Within ML-DFT (r2SCAN), a-SiSrOxNy (Si:Sr = 85:15, O:N = 50:50) (remark: a learned potential made the glass) is found to have a static k value of 7.9.

Within ML-DFT (r2SCAN), a stack with a mixed oxide of calcium (50%) and germanium (50%) between amorphous SiO₂ and amorphous HfO₂ (remark: a learned potential made the glass; this method failed a lab check; the HfO2 is largely crystalline) is found to have a shift in threshold voltage of -0.467 V.

Within ML-DFT (r2SCAN), amorphous SiO2/HfO2 with an oxide layer of 50% In and 50% Y (remark: a learned potential made the glass; this method failed a lab check; the HfO2 is largely crystalline) is found to have a shift in threshold voltage of -0.263 V.

Ca₃Al₃N₅ [P1̄] was studied in ML-DFT (r2SCAN), where its static dielectric constant ε_0 equals 15.3.

SrMg₁₁Al [C2/m] was studied in ML-DFT (r2SCAN), where its formation energy from the elements equals -0.03 eV/atom.

The (011̄8) surface plane of Zr₇Nb₂N₉ [R3̄m] was studied in ML-DFT (r2SCAN), where its γ_surf equals 1.61 J m⁻².

Within ML-DFT (r2SCAN), YRhO2F2 [P-4m2] is found to have a m_e* of 0.98 m_0.

Within ML-HSE06 + SOC, Al0.125Ga0.875As0.6875Sb0.3125/In0.5625Al0.4375P on GaAs(110) (remark: this method failed a lab check) is found to have a CBO (In₀.₅₆₂₅Al₀.₄₃₇₅P relative to Al₀.₁₂₅Ga₀.₈₇₅As₀.₆₈₇₅Sb₀.₃₁₂₅) of -0.02 eV.

Pd₇Al₄ [P2₁2₁2] was studied in ML-DFT (r2SCAN), where its electron-phonon resistivity at 300 K equals 24.7 μΩ cm.

Substitutional vanadium on the germanium site in SnGe₇Te₈ [R3m] (in the growth environment that most promotes this defect) was studied in ML-r2SCAN+rVV10 with HSE06 band edges (remark: further charges may be stable), where its formation energy (E_F = E_g/2) equals 0.70 eV.

Rb₂TeSe₄ [C2/m] was studied in ML-r2SCAN and r2SCAN+rVV10, where its static dielectric constant ε_0 equals 13.4.

V on Zr's site in ZrNBr [R-3m] was studied in ML-r2SCAN+rVV10 with HSE06 band edges (remark: further charges may be stable), where its (+1/0) thermodynamic transition level above the valence band edge equals 1.40 eV.

The (100) surface plane of RaBiPd₃ [Pm3̄m] was studied in ML-r2SCAN+rVV10, where its E_vac − E_F equals 3.44 eV.

Within ML-DFT (r2SCAN), the (0001) surface plane of CsSc(SO₄)₂ [P3̄m1] is found to have a VBM depth below vacuum of 5.75 eV.

Within ML-DFT (r2SCAN), Hf₄CuZn [I422] is found to have a modulus of rigidity (G) of 30.7 GPa.

Within ML-DFT (r2SCAN), LiAc₂TaO₆ [Immm] is found to have a hole effective mass m_p* of 2.15 m_0.